Predictions of a model fitted to DFT

ML-HSE06 with spin-orbit coupling where it matters, over all directions run on Zn3Al2O6 [P63/m], carriers: electrons finished: mean electron mass = 0.4 m_e